Within ML-r²SCAN, the (100) surface plane of orthorhombic Zr2Co2In intermetallic (Cmmm, No. 65) is found to have a r²SCAN adsorption energy of S of -3.34 eV.
monoclinic cerium cobalt chromium oxide (CeCoCr2O8) (Cm, No. 8) was studied in ML-r2SCAN+U, where its CBM effective mass equals 5.0 m_e.
HfS2 (0001) on Ca4P2O (001) was studied in ML-r2SCAN+rVV10 with HSE06 band edges, where its barrier height for holes going from HfS2 to Ca4P2O equals -1.17 eV.
an In0.375Al0.375Ga0.25As/AlP0.3125As0.6875 heterostructure (substrate: GaAs(001)) was studied in ML-HSE06 + spin-orbit coupling (remark: this method failed a lab check), where its barrier height for holes going from In0.375Al0.375Ga0.25As to AlAs0.6875P0.3125 equals 0.61 eV.
Nb(110) on TiO2-ended BaTiO3(001) (cubic perovskite structure) was studied in ML-r2SCAN+rVV10 with HSE06 band edges, where its electron injection barrier equals -0.05 eV.
Within ML-r2SCAN+rVV10, tetragonal Ta8SbS(001) surface (P4mm, No. 99) is found to have a surface energy per unit area of 0.28 J/m^2.
La2Ni3 on Si(001), with segregated Sc was studied in ML-r2SCAN with HSE06 band edges (remark: this method failed a lab check), where its electron injection barrier equals 0.28 eV.
a film of SnSe2 (0001) on CuAlSe2 (110) was studied in ML-r2SCAN+rVV10 (remark: this method failed a lab check), where its work per unit area to separate the interface into two free surfaces equals 0.21 J/m^2.
Within an ML model of the study of adsorption in HSE06 (starting from r2SCAN's structures), the (001) surface of Zr2Pt3 (Cmcm) is found to have an Ead of H using HSE06 of -0.62 eV.
triclinic C15H10S2O (P-1, No. 2) was studied in ML-r2SCAN+rVV10, where its CBM effective mass equals 5.0 m_e.
Within an ML model of a dielectric-dependent hybrid + spin-orbit coupling, a Pb0.5Sr0.5SnO3/CaHfO3 heterostructure (substrate: CaTiO3(001)) (remark: this method failed a lab check) is found to have a barrier height for electrons going from Sr0.5Pb0.5SnO3 to CaHfO3 of 2.33 eV.
Within ML-r²SCAN, monoclinic Pd3PtNi2 intermetallic (P21/c, No. 14) is found to have a bulk modulus B of 194 GPa.
Within ML-r2SCAN+U+rVV10 on a learned potential's paths, O migration by the vacancy mechanism in CdO2 (P-3m1) (charge: -2, path: the easiest) is found to have a migration barrier Em of 1.08 eV.
A neutral Ga vacancy in orthorhombic Sc2AgGa3 intermetallic (Fmmm, No. 69) (gallium chemical potential at its upper limit) was studied in ML-r²SCAN, where its formation energy equals 1.68 eV.
An O vacancy in tetragonal HoOF (P4/nmm, No. 129) was studied in ML-r2SCAN with HSE06 band edges (remark: further charges may be stable; 4f levels left out), where its transition level ε(+/0) measured from the VBM equals 4.70 eV.
hexagonal Mg2PrN2F (P-6m2, No. 187) was studied in ML-r2SCAN+rVV10 (remark: 4f levels left out), where its estimated band gap equals 1.73 eV.